Q: What does ML-HSE06 give for BaCdPH (0001) (R3m) (from the bulk band edges)?
A: The ionization potential is 3.73 eV.

Q: What does ML-HSE06 give for Mn₈O₁₀Cl₃ (1 0 0) (P1) (from the bulk band edges)?
A: The ionization potential is 7.06 eV.

Q: What does ML-r2SCAN give for the (001) surface of Pb3SnO5 (P21) (from the bulk band edges)?
A: The ionization potential is 5.23 eV.

Task: estimate the ML-HSE06 result for Sm₄Si₂O₇Se₃ (0 0 1) (I4₁/amd) (from the bulk band edges) (remark: 4f levels left out).
Answer: ionization potential 6.29 eV

Q: What does ML-HSE06 give for C₅H₅CoAs₅O₃ (0 0 1) (P1̄) (from the bulk band edges)?
A: The ionization potential is 5.22 eV.

Task: estimate the ML-r²SCAN+rVV10 result for the (0001) surface of Bi2Ge2S5 (P-3m1) (from the bulk band edges).
Answer: ionization potential 5.81 eV

Task: estimate the ML-r2SCAN result for the (1 1 1) face of francium gadolinium tungsten oxide (FrGdW₂O₈) (C2/c) (from the bulk band edges).
Answer: ionization potential 7.09 eV

Task: estimate the ML-HSE06 result for the (112̄0) face of mercury cadmium telluride (HgCdTe₂) (P3m1) (from the bulk band edges).
Answer: ionization potential 5.40 eV

Task: estimate the ML-r2SCAN result for the (112) surface of Ag4ZnF6 (P4/mnc) (from the bulk band edges).
Answer: ionization potential 6.49 eV

Q: What does ML-HSE06 give for LiCa₄Th₂Cu₃S₁₀ (1 0 1̄) (C2/m) (from the bulk band edges)?
A: The ionization potential is 5.25 eV.

Task: estimate the ML-r2SCAN result for the (10-11) surface of Ag2GaAlO4 (P-3m1) (from the bulk band edges).
Answer: ionization potential 4.94 eV

Task: estimate the ML-HSE06 result for the (01-12) surface of AlP3O6F6 (R-3c) (from the bulk band edges).
Answer: ionization potential 10.04 eV

Q: What does ML-HSE06 give for Sr₅SiO₄Br₆ (1 1 1̄) (C2/c) (from the bulk band edges)?
A: The ionization potential is 6.87 eV.

Task: estimate the ML-HSE06 result for the (011) surface of Cu2SO4 (Fddd) (from the bulk band edges).
Answer: ionization potential 6.15 eV

Task: estimate the ML-r2SCAN result for the (001) surface of NaBiO2 (C2/c) (from the bulk band edges).
Answer: ionization potential 4.27 eV

Task: estimate the ML-r²SCAN+rVV10 result for the (1 1 1) face of sodium fluoride (NaF₂) (C2/m) (from the bulk band edges).
Answer: ionization potential 8.44 eV